## orthorhombic AgBaZrTaO$_{6}$ (Ama2)
ML-DD-RSH-CAM with spin-orbit coupling results
estimated band gap: 4.61 eV

## Hf$_{29.1}$Y$_{3.1}$Al$_{2.1}$O$_{65.8}$ glass
ML-r2SCAN+rVV10 results
remark: a learned potential made the glass
ΔE$_{f}$: -3.72 eV atom⁻¹

## LaGaO$_{3}$/SrHfO$_{3}$ heterojunction, coherently strained to (001)-oriented LaScO$_{3}$
an ML model of a dielectric-dependent hybrid with spin–orbit coupling results
remark: this method failed a lab check
valence-band offset (LaGaO$_{3}$ minus SrHfO$_{3}$): 0.55 eV

## orthorhombic NaMgScTeSe$_{2}$ (Imm2)
ML-r2SCAN+rVV10 results
mean linear CTE at 300 K: 15.5 ppm/°C

## tetragonal CoO$_{2}$ (I4$_{1}$/a)
ML-r²SCAN results
static ε$_{r}$: 15.2

## amorphous Hf85Si8Pb7 oxide
ML-r2SCAN+rVV10 results
remark: a learned potential made the glass
Young's modulus of elasticity: 130 GPa

## SrCuGe2O6 (P21/c), at 300 K
ML-r²SCAN results
κ$_{L}$ (isotopically pure): 3.09 W/m-K

## hafnium-titanium-arsenic-selenium glass (30 at.% Hf, 12 at.% Ti, 39 at.% As and 19 at.% Se)
ML-r2SCAN with HSE06's shift results
remark: a learned potential made the glass; this method failed a lab check
estimated band gap energy by the Tauc method: 2.20 eV